# A fitted model's guesses for known or invented materials

With ML-r2SCAN+rVV10, we obtain for Cs₂K₂HgIn₂As₄ [#12] an E_f of -0.55 eV/atom.

Calculations on the AlAs/AlAs₀.₃₁₂₅Sb₀.₆₈₇₅ interface, (110) orientation, at the in-plane lattice constant of GaSb with ML-HSE06 with spin–orbit coupling (remark: this method failed a lab check) yield a valence band offset Ev(AlAs) − Ev(AlAs₀.₃₁₂₅Sb₀.₆₈₇₅) of -0.35 eV.